Predictions of a model fitted to DFT (not simulated directly):

1. Mg2WO3F4 (space group P-62c): ML-r2SCAN+rVV10 hole effective mass 7.9 m_e
2. LuY15Mo16O48 (space group Cm): ML-r2SCAN+U hole effective mass 8.0 m_e
3. InSb3S6 (space group P21/m): ML-r2SCAN+rVV10 hole effective mass 1.29 m_e
4. Ca3Mn2W2O12 (space group P1): ML-r2SCAN+U hole effective mass 3.9 m_e
5. YAtBr2 (space group C2/m): ML-r2SCAN+rVV10 hole effective mass 1.27 m_e
6. BaTe(PO4)2 (space group C2/m): ML-r2SCAN+U hole effective mass 4.0 m_e
7. TbAgTe2 (space group P-421m): ML-r2SCAN+rVV10 hole effective mass 0.43 m_e
8. As5Al3Cl12 (space group R-3c): ML-r2SCAN+rVV10 hole effective mass 11.1 m_e
9. ZnMnCr4Se8 (space group F-43m): ML-r2SCAN+rVV10 hole effective mass 1.53 m_e
10. TlSc(BO3)2 (space group R-3): ML-DFT (r2SCAN) hole effective mass 1.98 m_e
11. KMgTiBr6 (space group Cc): ML-r2SCAN+rVV10 hole effective mass 13.6 m_e
12. BaPaBr6 (space group C2/m): ML-r2SCAN+rVV10 hole effective mass 44 m_e
13. C18H11F (space group P21): ML-r2SCAN+rVV10 hole effective mass 7.2 m_e
14. Hf2O(PO4)2 (space group C2/m): ML-DFT (r2SCAN) hole effective mass 4.1 m_e
15. SrCaMnO3 (space group Cmcm): ML-r2SCAN+rVV10 hole effective mass 7.2 m_e
16. BaFeAlO4 (space group P-1): ML-DFT (r2SCAN) hole effective mass 12.5 m_e
17. Ca3Cd5Sn3Cl22 (space group Cm): ML-r2SCAN+rVV10 hole effective mass 2.98 m_e
18. C14H12O4S (space group Cc): ML-DFT (r2SCAN) hole effective mass 11.0 m_e
19. Ba3LaGa2O8 (space group C2/m): ML-DFT (r2SCAN) hole effective mass 3.6 m_e
20. Ba3Fe2IrO9 (space group Imm2): ML-r2SCAN+U hole effective mass 3.7 m_e
21. KTlZnCl6 (space group P312): ML-r2SCAN+rVV10 hole effective mass 8.2 m_e
22. Tb3TaAs2O12 (space group P-1): ML-DFT (r2SCAN) hole effective mass 6.6 m_e
23. Cs2Pb2Te3 (space group I213): ML-r2SCAN+rVV10 hole effective mass 0.73 m_e
24. BiFe3O6 (space group C2): ML-DFT (r2SCAN) hole effective mass 2.20 m_e
25. CsSrTiSb2 (space group Cmcm): ML-r2SCAN+rVV10 hole effective mass 8.0 m_e
26. Rb2(AsF6)F2 (space group C2/m): ML-DFT (r2SCAN) hole effective mass 18.8 m_e
27. SmGd2Sc3Al6O18 (space group P21/c): ML-DFT (r2SCAN) hole effective mass 5.4 m_e
28. Mn3Fe3O10 (space group I-42m): ML-r2SCAN+U hole effective mass 3.4 m_e
29. Cr11H16O3 (space group C2221): ML-r2SCAN+rVV10 hole effective mass 10.0 m_e
30. YBeCu3Sn3Bi4Se12 (space group P-1): ML-DFT (r2SCAN) hole effective mass 0.78 m_e
31. Fr2Al2Sb2O7 (space group P-3m1): ML-DFT (r2SCAN) hole effective mass 8.5 m_e
32. KSr2NpO6 (space group C2/m): ML-DFT (r2SCAN) hole effective mass 3.8 m_e